Every entry in this file is a machine-learned estimate of what the listed functional would return, not a calculated or measured result. Some random noise has been added.

We report the ML-predicted r²SCAN+rVV10 relaxed separation work (lower of the values for leaving the impurity on the film or on the substrate) for the interface between ruthenium (0001) and B-ended aluminium diboride-structured zirconium diboride (0001) containing 1.3e15 atoms/cm² of oxygen (remark: this method has passed no lab check, and failed one on pairs that react) as about 1.6 J/m2.
This section concerns a film of silver (001) on Ta-ended 211 MAX-structured Ta<sub>2</sub>AlC (0001) with manganese at an areal density of 4.1 nm^-2 at the interface (remark: this method has passed no lab check, and failed one on pairs that react), whose work of separation after relaxation in ML-predicted r²SCAN+rVV10 is 2.83 J/m2.
[ML-predicted r²SCAN+rVV10] The work of separation (relaxed separated slabs minus the joined interface, per unit area, with the impurity on its preferred side) for a layer of chromium (110) on a substrate of A-type sesquioxide-structured lanthanum oxide (0001) with 2.8 atoms/nm² of oxygen sandwiched between them (remark: this method failed a lab check: a work of adhesion's change between two substrates) is 1.8 J/m2.
The binding energy (positive if they attract) (between neutral defects) that ML-predicted HSE06 assigns to the S(i)-Cu(i) complex in zinc-blende gallium phosphide is 1.13 eV.
System: one niobium atom in an interstitial position at the boundary between silicon (111) and a film of antimony (remark: an idealized interface); functional: ML-predicted r2SCAN; solute segregation energy (energy with the dopant at its preferred interface site less that with it in the semiconductor): -0.8 eV.
In ML-predicted r2SCAN, the interface segregation energy (lowest-energy interface site minus semiconductor bulk site) associated with a single vanadium interstitial at the buried interface of Lu<sub>3</sub>Si<sub>5</sub> (AlB2 type with ordered vacancies)-covered silicon (111) (remark: an idealized interface) is -0.88 eV.
Applied to the interface between copper (001) and N-ended tantalum nitride (10-12) (tungsten carbide type) containing 2.2e14 oxygen atoms per square centimetre (remark: not checked against measurements), ML-predicted r2SCAN gives the relaxed work of separation (cost per unit area of detaching the film, with the impurity on the more favourable face) as 1.5 J/m2.
If you need the interface segregation energy (lowest-energy interface site minus semiconductor bulk site) for the tantalum diboride (AlB2 type)/silicon (110) interface with a single chlorine interstitial (remark: an idealized interface), ML-predicted r2SCAN gives about -0.9 eV.
